- RbLi₂AlTe₂O₈ (Cc), (010) surface: ML-GGA-PBEsol ionisation energy 5.5 eV
- thallium silver titanium fluoride (TlAgTiF₆) (P3): ML-r²SCAN electron band mass 17 m₀
- amorphous Al67Hf28Si5 oxide: ML-r2SCAN+rVV10 (remark: a learned potential made the glass) elastic modulus 151 GPa
- Zr2MnZnN4 (I4/mmm): ML-r²SCAN E_f -1.1 eV per atom
- AgBiSeCl₂ (Cmcm), boron replacing bismuth, in the growth that favours it most: ML-r2SCAN with HSE06 band edges (remark: further charges may be stable) formation energy ΔE_f with the Fermi level at the center of the bandgap 2.1 eV
- amorphous MoAlB (atomic ratio Mo:Al:B = 71:16:13): ML-r²SCAN (remark: a learned potential made the glass) density ρ 8.4 g/cm^3
- amorphous Zn68Mo19W13 oxide: ML-r2SCAN with HSE06's shift (remark: a learned potential made the glass; this method failed a lab check) predicted E_g (Tauc) 3.7 eV
- NaSc₄Mo₃Os₄O₂₇ (Pmc2₁): ML-r²SCAN modulus of rigidity 49 GPa
- amorphous GeSiSe (atomic ratio Ge:Si:Se = 33:26:41): ML-r2SCAN with HSE06's shift (remark: a learned potential made the glass; this method failed a lab check) predicted E_g (Tauc) 1.1 eV
- gallium zirconium molybdenum nitride (GaZr₂MoN₅) (C2/m): ML-r²SCAN E_f -1.1 eV per atom
- TeS₂O₈ (P1̄), S–Te antisite pair, charge: 0: ML-r²SCAN defect formation energy E_form of a closely spaced antisite pair 2.8 eV
- In in the Mo matrix (T = 600 K): ML-r²SCAN Gibbs free energy of grain boundary segregation -0.9 eV
- cesium gallium uranium chloride (CsGaUCl₆) (P3̄1c): ML-r2SCAN+U hole effective mass 9 m₀
- Mn6V3Zn2Ga (Immm): ML-r²SCAN plasma frequency 3.4 eV
- amorphous FeZrTaB (atomic ratio Fe:Zr:Ta:B = 45:15:10:30): ML-r²SCAN (remark: a learned potential made the glass) density ρ 8.3 g/cm^3
- Zn-Pd-In compound ZnPdIn₃ (I4mm), neutral missing zinc atom, Zn-rich: ML-r²SCAN formation energy 0.5 eV
- magnesium rhenium carbide (Mg₃ReC₄) (Cmmm): ML-r²SCAN electron-phonon resistivity at 300 K 49 μΩ-cm
- amorphous In44Sn34S22 oxide: ML-r2SCAN+rVV10 (remark: a learned potential made the glass) E_form -1.8 eV per atom
- CaSeO₄·2H₂O (C2/c): ML-r2SCAN and r2SCAN+rVV10 static dielectric constant 6.1
- amorphous FeCaSr (atomic ratio Fe:Ca:Sr = 76:16:8): ML-r²SCAN (remark: a learned potential made the glass; the modulus is about 15% above a fully relaxed glass's) elastic modulus 60 GPa
- Ba₇Ge₄Te₅ (Pm), (001) surface, from the bulk band edges: ML-r²SCAN ionisation energy 3.5 eV
- Pd5InSe (P4/mmm): ML-HSE predicted bandgap 0.0 eV
- Hf (P63/mmc), dilute Cr solute: ML-r²SCAN impurity solution energy relative to its pure element 0.8 eV
- Pna21 BiInO3(100) on F-43m YNiBi(110): ML-r2SCAN+rVV10 with HSE06 band edges valence band offset (film relative to the substrate) -2.6 eV